Estimates for ideal, clean interfaces

| crystal | theory | remark | interfacial work of separation [J/m²] |
|---|---|---|---|
| hexagonal AuSn (10-11)/trigonal HfTe2 (0001) interface | estimated r2SCAN+rVV10 | - | 0.61 |
| orthorhombic Ca2Si (100)/cubic BaZrO3 (100) interface | estimated r2SCAN+rVV10 | - | 1.7 |
| rock-salt TbTe (100)/fcc Pt (100) interface | estimated r2SCAN+rVV10 | - | 3.18 |
| Sr (001)/MnP-type PdSi (111) interface | estimated r2SCAN+rVV10 | this method has passed no lab check, and failed one on pairs that react | 2.03 |
| hexagonal Hf5Ge3 (10-10)/CaFe2O4-type SrY2O4 (001) interface | estimated r2SCAN+rVV10 | this method failed a lab check: work of separation | 2.06 |
| L12 ThRh3 (100)/monoclinic BiVO4 (010) interface | estimated r2SCAN+rVV10 | this method failed a lab check: work of separation | 1.76 |
| orthorhombic Nb2C (100)/cubic NaF (100) interface | estimated r2SCAN+rVV10 | this method failed a lab check: work of separation | 1.05 |
| I4/mcm Ta2B(101) on P63/mmc Ti(0001) | estimated r2SCAN+rVV10 | - | 4.82 |